Approximate values from a learned model for possibly hypothetical materials (not first-principles results):

With ML-r2SCAN+rVV10, we obtain for K2TeSe2 in Cmc21 (at 300 K) a frequency below which phonons contribute 50% of κ_L of 31.3 cm^-1.

Calculations on monoclinic NaHf2Fe3Cu20O19 in C2/c, No. 15 with ML-r2SCAN+U yield a stiffness coefficient c66 of 28.4 GPa.

Calculations on P-3m1 MgCl2(0001) on I41/a BaWO4(001) with ML-r2SCAN+rVV10 yield an interface dipole of -0.08 eV.

With ML-r²SCAN, we obtain for monoclinic Sc6GeSe3S2 in C2/m, No. 12 a reflectance at a wavelength of 650 nm of 28.4 %.